Im-3m Fe(110) on Pnnm FeSe2(001) was studied in ML-r2SCAN+rVV10 (remark: this method failed a lab check), where its work of separation (WoS) equals 2.73 J m⁻².
Within ML-hybrid DFT (HSE06), rhombohedral GaCrV2O6 (space group No. 146) is found to have a predicted band gap of 2.59 eV.
F vacancy in Mg4Si2O7F2 (space group P21/c) (in the growth that favours it most) was studied in ML-r2SCAN with HSE06 band edges (remark: further charges may be stable), where its ΔHf (EF = E_VBM + Eg/2) equals 0.79 eV.
a-NbYO4 deposited on GaN was studied in ML-r2SCAN with hybrid band edges (remark: a learned potential made the glass; this method failed a lab check), where its conduction band offset ΔEc (positive if lower in the semiconductor) equals 1.08 eV.
Within ML-r2SCAN+rVV10, a Co(0001) coating on TiSi2(001) (C49 type) (remark: this method failed a lab check) is found to have an interfacial cleavage energy of 3.97 J m⁻².
The (10-13) surface of CuAsSe2 (space group P3m1) was studied in ML-r2SCAN+rVV10, where its surface energy equals 0.37 J m⁻².
rhombohedral NbIn2Ga3O9 (space group No. 146) was studied in ML-DFT (r2SCAN) (remark: without LO-TO splitting), where its maximum zone-center phonon frequency (no LO-TO splitting) equals 695 1/cm.
melt-quenched amorphous Si18.8La13.1Ti3.6O64.5 was studied in ML-DFT (r2SCAN) (remark: a learned potential made the glass), where its predicted bandgap energy with band tails included equals 3.63 eV.
the orthorhombic LaNiCr (213) surface (space group No. 74) was studied in ML-DFT (r2SCAN), where its E_vac − EF equals 2.90 eV.
Within ML-DFT (r2SCAN), rhombohedral Ag6MoF12 (space group No. 148) (temp. 300 K) is found to have a lattice thermal conductivity κ_pure of isotopically pure material of 0.59 W/m-K.
Within ML-hybrid DFT (HSE06), trigonal Rh2W4Se5S3Br3Cl3 (space group No. 143) is found to have a predicted band gap of 1.75 eV.
the Pt(I) alloy at 600 K was studied in ML-DFT (r2SCAN), where its grain boundary segregation free energy equals -1.03 eV.
the interface between VPt2 and CdSe(000-1) was studied in ML-DFT (r2SCAN), where its specific interface energy γi equals 1.16 J m⁻².
cubic LaOs2 (space group No. 227) was studied in ML-DFT (r2SCAN), where its bulk resistivity at room temperature equals 102 micro-ohm cm.
P3SnN (space group R3m) was studied in ML-DFT (r2SCAN), where its elastic shear modulus equals 23.5 GPa.
melt-quenched amorphous germanium-antimony-tellurium (38 at.% Ge, 17 at.% Sb and 45 at.% Te) was studied in ML-DFT (r2SCAN) (remark: a learned potential made the glass), where its static dielectric constant equals 36.1.
Within an ML model of the study of a defect (r2SCAN, against HSE06's band edges), H at an interstitial site (H_i) in trigonal CaLa2Ga2HfO9 (space group No. 158) (remark: further charges may be stable) is found to have a defect formation energy at mid-gap under the most favorable growth conditions of 1.30 eV.
Within ML-r2SCAN+rVV10 with HSE06 band edges, Fdd2 PtF4(100) on F-43m BeS(100) is found to have a valence band offset ΔEv (positive if lower in the substrate) of -0.72 eV.
monoclinic MgBe2CuSnGe (space group No. 8) was studied in ML-DFT (r2SCAN), where its plasma energy equals 4.81 eV.
Within an ML model of a dielectric-dependent hybrid + spin-orbit coupling, β-Ga2O3/β-AlInxGa1−xO3 (x = 0.25), coherently strained to (001)-oriented β-Al1.25In0.25Ga0.5O3 (remark: this method failed a lab check) is found to have a valence band offset ΔEv (positive if lower in the second layer) of 0.11 eV.
triclinic Fe2Pb3V(SO4)6 (space group No. 1) was studied in ML-r2SCAN+U, where its predicted band gap equals 1.51 eV.
ZnO/AlxGa1−xN (x = 0.125), coherently strained to (0001)-oriented ZnO was studied in ML-HSE06 + spin-orbit coupling (remark: this method failed a lab check), where its conduction band offset ΔEc (positive if lower in the first layer) equals 0.44 eV.
A neutral Y vacancy (V_Y) in orthorhombic Y2Pd3La5 (space group No. 72) (μ_Y at the Y-rich limit) was studied in ML-DFT (r2SCAN), where its ΔEf equals 1.69 eV.
The (0001) surface of PO2 (space group P-3m1) was studied in ML-DFT (r2SCAN), where its surface energy equals 0.03 J m⁻².
Within ML-r2SCAN+rVV10, triclinic Tl2ScGaSe4 (space group No. 1) is found to have a bulk modulus of 28.0 GPa.
melt-quenched amorphous Al19.2Si17.6Hf2.4O45N15.8 was studied in ML-r2SCAN+rVV10 (remark: a learned potential made the glass), where its formation energy equals -2.57 eV atom⁻¹.
orthorhombic Cs2ScTe3 (space group No. 63) was studied in ML-r2SCAN+rVV10, where its E_f equals -1.30 eV atom⁻¹.
Hg2Ni2Al2O9 (space group P-3c1) was studied in ML-DFT (r2SCAN), where its bulk modulus equals 182 GPa.
Within ML-DFT (r2SCAN), the (211) surface of V2NbSi2 (space group P4/mbm) is found to have a surface energy of 2.16 J m⁻².
a Sb(0001) coating on orthorhombic perovskite-type SrSnO3(001) was studied in ML-r2SCAN+rVV10 with HSE06 band edges, where its Schottky barrier height for electrons equals 0.26 eV.
Within ML-DFT (r2SCAN), rhombohedral CeTaN3 (space group No. 161) is found to have a predicted band gap of 1.36 eV.
Within ML-r2SCAN+rVV10, the monoclinic Na4La3SbTe2S6 (001) surface (space group No. 14) is found to have an ionisation energy of 4.44 eV.